compound & space group & method & intrinsic resistivity at 300 K [μΩ·cm] \\
\hline
ScZr3N & Pmn21 & ML-PBEsol & 111 \\
Ca2ZnP & Amm2 & ML-r²SCAN & 61 \\
RuPbO$_3$ & R$\bar{3}$c & ML-PBEsol & 51 \\
MgSc$_2$B$_3$ & P$\bar{3}$m1 & ML-PBEsol & 17.1 \\